{"compound": "LaHfMnZn₃Au₃", "space_group": "P-6m2, hexagonal", "method": "ML-DFT-r2SCAN", "width of the hyperbolic frequency range [eV]": 0.000}
{"compound": "Cu₆GaF₁₂", "space_group": "R-3, rhombohedral", "method": "ML-DFT-r2SCAN", "D(E_F) [per eV per atom]": 0.481}
{"compound": "K3Li2IO6", "space_group": "C2/m", "method": "ML-DFT-r2SCAN", "Young's modulus E [GPa]": 80}
{"compound": "BiMnS2F", "space_group": "Pnma", "method": "ML-r²SCAN shifted to the HSE06 gap", "long-wavelength limit of the optical refractive index n_∞": 2.78}
{"compound": "AlGeS3", "space_group": "P-31m", "system": "(2-1-15) surface, from the bulk band edges", "method": "ML-r²SCAN+rVV10", "conduction band minimum below the vacuum level [eV]": 4.22}
{"compound": "Mg4TaO4", "space_group": "I4/m", "method": "ML-DFT-r2SCAN", "universal anisotropy index (5G_V/G_R + K_V/K_R − 6)": 0.43}
{"compound": "HgBr₂", "space_group": "P-3m1, trigonal", "method": "ML-r²SCAN+U+rVV10", "theoretical density [g/cc]": 6.62}
{"compound": "amorphous Zr47Hf28Si25 oxide", "method": "ML-r²SCAN+rVV10", "remark": "a learned potential made the glass", "mean bond length [angstrom]": 2.033}
{"compound": "Al₄In₈CoRh₃", "space_group": "R-3m, rhombohedral", "method": "ML-DFT-r2SCAN", "lowest plasmon energy ħω_pl [eV]": 13.5}
{"compound": "K₂Si₂O₅·10H₂O", "space_group": "C2, monoclinic", "method": "ML-DFT-HSE06", "predicted smallest valence-to-conduction band separation at the same k-point [eV]": 6.60}
{"compound": "amorphous La58Pb42 oxide", "method": "ML-r²SCAN with HSE06's shift", "remark": "a learned potential made the glass; this method failed a lab check", "index of refraction at 633 nm": 2.253}
{"compound": "Rb₅OIBr₂", "space_group": "Immm, orthorhombic", "method": "ML-r²SCAN+rVV10 shifted to the HSE06 gap", "long-wavelength limit of the optical refractive index n_∞": 1.63}